Estimated by a model fitted to DFT

surrogate r²SCAN+rVV10 predicts that an antiperovskite Ti3InN(110)/hexagonal hafnium(0001) stack has a separation work of 3.8 J/m². surrogate r²SCAN+rVV10 predicts that an orthorhombic calcium titanate (100)/pyrochlore lutetium stannate (110) stack has a separation work of 1.04 J/m². surrogate r²SCAN+rVV10 predicts that a cubic niobium carbide (100)/cubic magnesium stannide (111) stack (remark: this method failed a lab check: work of separation) has a separation work of 0.99 J/m². surrogate r²SCAN+rVV10 predicts that a cubic YbHg(110)/α-W(110) stack has a separation work of 2.93 J/m². surrogate r²SCAN+rVV10 gives a hexagonal tungsten carbide (11-20)/cubic rubidium iodide (100) stack (remark: this method failed a lab check: work of separation) a separation work of 0.8 J/m². surrogate r²SCAN+rVV10 gives the palladium(001)/Si-terminated lanthanum oxyorthosilicate (010) (X1 oxyorthosilicate structure) interface (remark: this method failed a lab check: a work of adhesion's change between two substrates) an ideal work of separation (W_sep) of 0.98 J/m². surrogate r²SCAN+rVV10 gives a bcc molybdenum(100)/hexagonal Ti2GaC(0001) stack a separation work of 4.39 J/m². surrogate r²SCAN+rVV10 predicts that a cubic zirconium dodecaboride (110)/tetragonal AlInAs2(100) [zincblende (110)] stack (remark: this method failed a lab check: work of separation) has a separation work of 2 J/m². surrogate r²SCAN+rVV10 predicts that a tetragonal Ga2AsP(112) [zincblende (110)]/orthorhombic antimony trisulfide (100) stack has a separation work of 0.34 J/m². surrogate r²SCAN+rVV10 predicts that P-6m2 GaSe(0001) on I41/a AgTcO4(112) has a separation work of 0.27 J/m². surrogate r²SCAN+rVV10 predicts that an orthorhombic hafnium monosilicide (001)/tetragonal Nb4O5(201) stack has a separation work of 2.1 J/m². surrogate r²SCAN+rVV10 gives a hexagonal rhenium(10-11)/orthorhombic copper germanide (001) stack a separation work of 4 J/m². surrogate r²SCAN+rVV10 gives Fm-3m BaSe(100) on P63/m PrBr3(11-20) a separation work of 0.21 J/m². surrogate r²SCAN+rVV10 predicts that a rhombohedral calcium carbonate (10-14)/hexagonal zinc oxide (10-10) stack has a separation work of 1.31 J/m². surrogate r²SCAN+rVV10 predicts that an orthorhombic BaPd(111)/fluorite-type PtIn2(110) stack has a separation work of 1.54 J/m². surrogate r²SCAN+rVV10 predicts that a rhombohedral molybdenum diboride (10-14)/anti-ThCr2Si2-type Gd2BiO2(103) stack has a separation work of 1.77 J/m².